Machine-learning estimates, not calculations

* Rb2PtCl6 (100) (Fm-3m)/ZnSnAs2 (110) (I-42d) interface: surrogate r2SCAN+rVV10 work of separation 0.2 J/m^2
* Fm-3m Ir(111) on P63/mmc Hf3Al3C5(0001): surrogate r2SCAN+rVV10 work of separation 4.55 J/m^2
* Ta2AlC (0001) (P6_3/mmc)/InTaO4 (110) (P2/c) interface: surrogate r2SCAN+rVV10 (remark: this method failed a lab check: work of separation) work of separation 2.57 J/m^2
* PdHg (110) (P4/mmm)/NdGa2 (10-12) (P6/mmm) interface: surrogate r2SCAN+rVV10 work of separation 2.15 J/m^2
* HfSi2 (021) (Cmcm)/Tm (10-10) (P6_3/mmc) interface: surrogate r2SCAN+rVV10 work of separation 3.31 J/m^2
* KAlF4 (001) (P4/mbm)/Sr3SiO (100) (Pnma) interface: surrogate r2SCAN+rVV10 work of separation 0.52 J/m^2
* Ag (100) (Fm-3m)/Sc3InN (100) (Pm-3m) interface: surrogate r2SCAN+rVV10 work of separation 2.13 J/m^2
* P21/m ZrS3(001) on I-42d CuGaS2(110): surrogate r2SCAN+rVV10 work of separation 0.35 J/m^2